Estimates for ideal, clean interfaces

Calculations on TlCl(100) [Pm-3m] on top of KCl(100) [Fm-3m] with estimated r²SCAN+rVV10 yield a work of separation of 0.17 J/m².
Calculations on NiAl(110) [Pm-3m] on top of PbTiO3(100) [P4mm] with estimated r²SCAN+rVV10 (remark: this method failed a lab check: work of separation) yield a work of separation of 1.72 J/m².
Calculations on Cu(111) [Fm-3m] on top of SrPd2(111) [Fd-3m] with estimated r²SCAN+rVV10 yield a work of separation of 2.15 J/m².
Calculations on Bi2Te3(0001) [R-3m] on top of Au2O3(100) [Fdd2] with estimated r²SCAN+rVV10 yield a work of separation of 0.69 J/m².